ML estimates for materials that may not exist (not simulated directly):

P-3m1 SrMg2As2(0001) on F-43m AlAs(110) / ML-r2SCAN+rVV10 with HSE06 band edges / band offset CBM(SrMg2As2) − CBM(AlAs) 0.09 eV
AgPdS (Pnma, No. 62) / ML-r2SCAN / electronic part of the polarisability (αel) 12.0 Å³ per formula unit
Sr2Rh5Sn2 (P4/mmm) / ML-r2SCAN / L* (CIELAB colour) 79.9
TiNb2Zn (P4/mmm, No. 123) / ML-r2SCAN / SOC-corrected cohesive energy 4.77 eV/atom
sodium metavanadate (R3m, No. 160) / ML-r2SCAN / average LO phonon energy 75.6 meV
K2WRh2Se6 (C2/m, No. 12) / ML-r2SCAN / average volume per atom 24.9 Å3/atom
Mn9W2O12 (C2/m) / ML-r2SCAN+U / energy by which FM order is favored over the best competing order -117 meV per magnetic atom
Hf5Ge3/ZnSe(001) stack / ML-r2SCAN with HSE06 band edges (remark: this method failed a lab check) / φBp 1.36 eV